Surrogate-model predictions

formula & method & remark & work of separation [J/m²] \\
\hline
cubic LaRu$_2$ (100)/orthorhombic Bi$_2$GeO$_5$ (110) interface & surrogate r²SCAN+rVV10 & this method failed a lab check: work of separation & 2.92 \\
tetragonal Hf$_5$Te$_4$ (110)/orthorhombic HfSi$_2$ (010) interface & surrogate r²SCAN+rVV10 & - & 2.25 \\
CoAl (110)/MgF$_2$ (110) (rutile structure) & surrogate r²SCAN+rVV10 & this method failed a lab check: a work of adhesion's change between two substrates & 0.62 \\
tetragonal FeNi (001)/cubic RbHgF$_3$ (100) interface & surrogate r²SCAN+rVV10 & this method failed a lab check: work of separation & 3.27 \\
L12 ScRh$_3$ (111)/tetragonal CoSn$_2$ (100) interface & surrogate r²SCAN+rVV10 & - & 2.66 \\
antifluorite Ir$_2$P (111)/rhombohedral GeSb$_2$Te$_4$ (0001) interface & surrogate r²SCAN+rVV10 & this method failed a lab check: work of separation & 1.21 \\
monoclinic BiO$_2$ (100)/antifluorite K$_2$Te (110) interface & surrogate r²SCAN+rVV10 & - & 0.85 \\
Ce(001) on TiAl-ended Ti3AlC(111) (antiperovskite structure) & surrogate r²SCAN+rVV10 & this method has passed no lab check, and failed one on pairs that react & 2.79 \\
P63/mmc Ti2AlC(0001) on F-43m CuI(111)B & surrogate r²SCAN+rVV10 & this method failed a lab check: work of separation & 2.44 \\
Cu3Au(111) on TaSi2(0001) (C40 structure) & surrogate r²SCAN+rVV10 & this method has passed no lab check, and failed one on pairs that react & 3.4 \\
monoclinic Ga$_2$Se$_3$ (010)/rhombohedral TiNb$_3$O$_6$ (10$\bar{1}$1) interface & surrogate r²SCAN+rVV10 & - & 0.96 \\
C2/m Nb2Se(001) on Pnma TiB(001) & surrogate r²SCAN+rVV10 & - & 2.43 \\
C49 HfGe$_2$ (010)/orthorhombic BaCu$_2$S$_2$ (100) interface & surrogate r²SCAN+rVV10 & this method failed a lab check: work of separation & 2.01 \\
cubic TaC (100)/trigonal Te (10$\bar{1}$0) interface & surrogate r²SCAN+rVV10 & this method failed a lab check: work of separation & 1.36 \\
Pm-3m TmMg(100) on P-3m1 Hf2N2S(0001) & surrogate r²SCAN+rVV10 & this method failed a lab check: work of separation & 2.52 \\
Fm-3m CeO2(111) on P-3m1 Tm2O2S(0001) & surrogate r²SCAN+rVV10 & - & 2.12 \\
cubic ZrB$_{12}$ (110)/monoclinic SrBi$_2$O$_4$ (100) interface & surrogate r²SCAN+rVV10 & this method failed a lab check: work of separation & 0.97 \\
P6/mmm TiB2(0001) on R-3m Sr2NBr(0001) & surrogate r²SCAN+rVV10 & this method failed a lab check: work of separation & 1.24 \\
F-43m ScPdSb(110) on R-3m KPrTe2(10-14) & surrogate r²SCAN+rVV10 & - & 0.83 \\
C2/m Gd3BiO3(100) on R-3m Ba3V2O8(01-12) & surrogate r²SCAN+rVV10 & - & 1.19 \\
Cmcm Pd3S(110) on Fm-3m KBr(110) & surrogate r²SCAN+rVV10 & this method failed a lab check: work of separation & 0.81 \\
Fm-3m Co2MnGa(100) on I4/mcm V5Si3(100) & surrogate r²SCAN+rVV10 & - & 4.93 \\
cubic BaMoO$_3$ (110)/NaCl-type TbAs (100) interface & surrogate r²SCAN+rVV10 & - & 1.18 \\
CoAl (110)/YSi (010) (CrB structure) & surrogate r²SCAN+rVV10 & this method has passed no lab check, and failed one on pairs that react & 2.46 \\